Surrogate-model predictions

compound  symmetry  case  theory  result
α-Ge  -  interstitial Be next to interstitial Li  ML-predicted HSE06  reaction energy gain for Be_i(0) + Li_i(+1) → Be_i–Li_i(+1) 0.51 eV
o-HfO2  Pca21  complex of the Mn-on-Hf substitution and Te substituting for O at nearest-neighbour separation  ML-estimated HSE06  complex binding energy, Mn_Hf(-1) + Te_O(0) → Mn_Hf–Te_O(-1) 1.33 eV
theta-Al2O3  -  interstitial nickel beside interstitial chromium  surrogate HSE06  binding energy (positive if they attract) (Fermi level at mid-gap) 0.08 eV
zinc-blende InP  F-43m  complex of the Sc_In substitutional defect and an interstitial H atom at nearest-neighbour separation  ML-HSE06  binding energy of the neutral pair 0.22 eV
low quartz (SiO2)  -  Y in place of one Si atom beside Ca on the Si site  estimated HSE06  neutral complex dissociation energy 2.36 eV
rutile SnO2  -  S substituting for O next to Si at an O site  estimated HSE06  binding energy with pair and constituents neutral 1.06 eV
zinc-blende GaP  F-43m  Ta replacing a Ga atom next to a Ti atom occupying a Ga site  ML-estimated HSE06  Fermi-level-dependent binding energy at the conduction band's bottom 0.24 eV
hexagonal GaN  -  V_N-F_i pair  ML-estimated HSE06  binding energy for v_N(+1) + F_i(-1) → v_N–F_i(0) 1.72 eV
In0.5Ga0.5As, with In and Ga in alternate (001) planes (the real alloy is mostly random)  -  Ti-on-Ga substitution and the P_In substitutional defect side by side  surrogate HSE06  binding energy (positive if they attract) (P_In(0) + Ti_Ga(+1) → P_In–Ti_Ga(+1)) 0.25 eV
bixbyite In2O3  -  C_i defect next to an extra Co atom between lattice sites  ML-HSE06  binding energy (positive if they attract) (C_i(0) + Co_i(+1) → C_i–Co_i(+1)) 0.82 eV
C-type Sc2O3  -  vacancy left by a missing O atom adjacent to C occupying one O site  estimated HSE06  defect-pair binding energy for C_O(0) + v_O(+2) → C_O–v_O(+2) 0.77 eV
zinc-blende GaAs  -  Y at a site normally held by Ga and one H atom in an interstitial position on neighbouring sites  surrogate HSE06  pair binding energy at total charge +1 0.3 eV
monoclinic ZrO2  P21/c  Ga atom occupying a Zr site next to a Na atom at an interstitial site  estimated HSE06  binding energy when E_F lies at mid-gap 0.83 eV
bulk hexagonal BN  -  complex of La at a B site and P on the B site  ML-estimated HSE06  binding energy of the +1 complex 0.86 eV
bulk 2H-WS2  -  B substituting for W with Ta at a site normally held by W as its nearest neighbour  ML-predicted HSE06  binding energy (attraction positive) for B_W(0) + Ta_W(-1) + h⁺ → B_W–Ta_W(0) 0.39 eV
3C-SiC  -  interstitial Be next to interstitial K  surrogate HSE06  stabilization energy of the pair in Be_i(0) + K_i(+1) → Be_i–K_i(+1) 0.43 eV
orthorhombic Si2N2O  -  1NN complex of the Ge-on-Si substitution with the Al_Si substitutional defect  estimated HSE06  binding energy (positive if they attract) (Al_Si(-1) + Ge_Si(0) → Al_Si–Ge_Si(-1)) 0.04 eV
wurtzite ZnO  P63mc  nearest-neighbour configuration of the Y-on-Zn substitution and an extra H atom between lattice sites  ML-predicted HSE06  neutral-state association energy -0.24 eV
zinc-blende CdTe  -  nearest-neighbour configuration of Be occupying one Cd site and a single Li interstitial  ML-HSE06  binding energy with the Fermi level at the valence band's top -0.01 eV
2H-MoS2  P63/mmc  complex of Lu replacing a Mo atom and a Re atom occupying a Mo site  surrogate HSE06  Fermi-level-dependent binding energy at mid-gap 0.43 eV
wurtzite AlN  P63mc  As on Al's site next to Sn on Al's site  estimated HSE06  stabilization energy of the pair in As_Al(+2) + Sn_Al(+1) → As_Al–Sn_Al(+3) -1.06 eV
MgO  Fm-3m  first-neighbour pair formed by Ca on the Mg sublattice and one Te atom in place of a host O atom  ML-HSE06  binding energy (positive if they attract) (Ca_Mg(0) + Te_O(+3) → Ca_Mg–Te_O(+3)) 0.41 eV
ZrSiO4  I41/amd  Cr interstitial beside a Br_O substitution  ML-predicted HSE06  energy released by the reaction Br_O(+1) + Cr_i(+1) → Br_O–Cr_i(+2) -0.15 eV
rutile TiO2  -  Nb at a site normally held by Ti and Zn occupying one Ti site side by side  ML-HSE06  binding energy with pair and constituents neutral 2.69 eV